These calculated values have been blurred a little, so none is exact

formula & symmetry & system & theory & remark & result \\
\hline
monoclinic ZrO2 & - & Mg at a Zr site paired with the O vacancy & approximate HSE06 & - & CBM-referenced depth of ε(0/-1) 0.55 eV \\
wurtzite GaN & P63mc & Sc on Ga's site next to a vacancy of Ga & approximate HSE06 & Sc_Ga–v_Ga can rearrange into a lower defect & 0/-1 level below the conduction band minimum 1.68 eV \\
α-quartz SiO2 & - & complex of Sn substituting for Si and interstitial Li & approximate HSE06 & the host may rearrange around Sn_Si–Li_i(-1) & 0/-1 thermodynamic level below the CBM 2.77 eV \\
cubic InP & F-43m & vacancy on the indium site beside nitrogen on the phosphorus site & approximate HSE06 & N_P–v_In can rearrange into a lower defect & CBM-referenced depth of ε(-2/-3) 0.54 eV \\
monoclinic HfO2 & - & single Zr atom replacing Hf in the first coordination shell of one Ta atom in place of a host Hf atom & approximate HSE06 & - & ε(0/-1) measured down from the conduction band edge 0.15 eV \\
α-Al2O3 & - & C on O's site next to C on O's site & approximate HSE06 & C_O–C_O(-4) may not be converged; a level of C_O–C_O may be missing & CBM-referenced depth of ε(-2/-4) 2.27 eV \\